Output of a DFT surrogate for real and hypothetical materials (not first-principles results).

ML-r2SCAN+rVV10 and HSE06 predicts that Ce7UBr16 (space group P21) has an electronic polarisability of 85 Å³ per formula unit.

ML-hybrid DFT (HSE06) gives Tb₃WO₆(BO₃) (space group No. 173) an electronic polarisability of 19 Å³ per formula unit.

ML-r2SCAN and r2SCAN+rVV10 gives Mg₂ZnTe₂F₂ (space group No. 115) an electronic polarisability of 20 Å³ per formula unit.

ML-hybrid DFT (HSE06) predicts that InZnTe2 (space group R3m) has an electronic polarisability of 21 Å³ per formula unit.

ML-r2SCAN and PBEsol predicts that DyYS₃ (space group No. 62) has an electronic polarisability of 18 Å³ per formula unit.

ML-hybrid DFT (HSE06) predicts that BaMn₃(P₂O₇)₂ (space group No. 2) has an electronic polarisability of 25 Å³ per formula unit.

ML-DFT (r2SCAN) gives Ca₄Hf₃O₁₀ (space group No. 139) an electronic polarisability of 26 Å³ per formula unit.

ML-r2SCAN+U and HSE06 gives Co(SeO₄)F (space group No. 2) an electronic polarisability of 10 Å³ per formula unit.

ML-hybrid DFT (HSE06) predicts that Gd2PaAl3B4O16 (space group P-42m) has an electronic polarisability of 28 Å³ per formula unit.

ML-hybrid DFT (HSE06) predicts that Be₂Zn₆Po₇Te (space group No. 1) has an electronic polarisability of 67 Å³ per formula unit.

ML-hybrid DFT (HSE06) gives Fe(OH)Cl (space group No. 14) an electronic polarisability of 5.9 Å³ per formula unit.

ML-r2SCAN and r2SCAN+rVV10 gives Sr2YGaS5 (space group P-1) an electronic polarisability of 29 Å³ per formula unit.

ML-DFT (r2SCAN) gives K₂B₃N₄H (space group No. 2) an electronic polarisability of 13 Å³ per formula unit.

ML-hybrid DFT (HSE06) predicts that HgMoO₄ (mercury(II) molybdate) (space group No. 2) has an electronic polarisability of 11 Å³ per formula unit.

ML-r2SCAN+U and HSE06 predicts that Mn3P2O8 (space group Cmce) has an electronic polarisability of 15 Å³ per formula unit.

ML-hybrid DFT (HSE06) gives BiSmO4 (space group Cmmm) an electronic polarisability of 12 Å³ per formula unit.